Every entry in this file is a machine-learned estimate of what the listed functional would return, not a calculated or measured result. Some random noise has been added.

The total binding energy (fully separated minus clustered, neutral charge states throughout) for a dopant-vacancy complex of composition NMg3V in Si, according to ML-predicted HSE06, is 6.2 eV.
For a monovacancy with one Ge and three Be substituted in its first shell in Si-I (remark: all defects neutral), the cumulative binding energy expected from ML-predicted HSE06 is 5.22 eV.
Note that the ML-predicted HSE06 E$_{bind}$ (neutral defects, energy released on pairing) for a silicon vacancy paired with silver at an interstitial site (V$_\text{Si}$–Ag$_\text{i}$) in zincblende SiGe (ordered mixed crystal) is about 3.40 eV.
[ML-predicted HSE06] The association energy (isolated defects minus complex) for neutral defects for the hafnium–magnesium complex (Hf_{i}–Mg_{Si}) in zinc blende SiGe (ordered arrangement of the alloy atoms) is 2.2 eV.
We consider a vacancy whose nearest neighbours include one Ga and two Sb in diamond cubic Si (Fd-3m) (remark: all defects neutral), for which the ML-predicted HSE06 total cluster binding energy is 4.41 eV.
ML-predicted HSE06 pairing energy for neutral pair from neutral constituents (positive = bound) for interstitial Li next to interstitial Li in diamond-cubic Ge (Fd-3m): about 0.95 eV.
Note on Si containing an interstitial S atom attached to the vacancy-dopant cluster Be3V (remark: all defects neutral): stepwise interstitial binding energy with ML-predicted HSE06 is 6.2 eV.
Modelling an interstitial Mn atom added to a complex of one vacancy and three Se on adjoining lattice sites in diamond-cubic Ge (#227) with ML-predicted HSE06, one finds that the neutral-interstitial binding energy is about 2.08 eV.
The ML-predicted HSE06 number for the sequential binding energy (energy with which the preformed neutral cluster holds one further neutral interstitial) of the complex formed when the Co interstitial joins the dopant-decorated vacancy Si4V in diamond-cubic germanium is 4.16 eV.
Entry for a Sr–H defect pair (Sr_Si–H_i) in zinc-blende SiGe (atomically ordered alloy): ML-predicted HSE06 E_bind (energy cost of separating the pair) for neutral defects = 2.2 eV.
Entry for a substitutional boron impurity at the germanium site adjacent to a substitutional manganese impurity at the silicon site in zincblende Si0.5Ge0.5 (F-43m, ordered alloy phase): ML-predicted HSE06 E_b (energy released on pairing) for neutral defects = about 0.1 eV.
For one Pd atom in an interstitial position attached to a vacant site bordered by three N in substitutional positions in diamond cubic Si (Fd-3m), ML-predicted HSE06 gives the trapping energy (energy released when the neutral cluster binds one more neutral interstitial) as about 2.0 eV.
In the case of As on Ge's site next to interstitial Na in zinc-blende SiGe (F-43m, an ordered alloy), the binding energy of the complex (neutral defects, energy cost of separating the pair) from ML-predicted HSE06 is 0.3 eV.
The ML-predicted HSE06 functional places the E_bind (> 0 is attractive) for neutral pair from neutral constituents for a defect pair of interstitial oxygen and interstitial silver (O_i–Ag_i) in diamond-cubic germanium (Fd-3m) at 0.8 eV.
Q: What is the ML-predicted HSE06 binding energy (positive if they attract) (between neutral defects) for the Pd$_{\mathrm{Si}}$–Au$_{\mathrm{i}}$ complex in zinc blende Si$_{0.5}$Ge$_{0.5}$ (alloy in an ordered configuration)? A: about 1.7 eV.
For a system consisting of the As–Cl complex (As_Ge–Cl_i) in germanium, the ML-predicted HSE06 binding energy for neutral defects (energy cost of separating the pair) is about 0.77 eV.
Based on ML-predicted HSE06, the total neutral-cluster binding energy for the Bi2In2V cluster in germanium (Ge) is estimated at 4.73 eV.
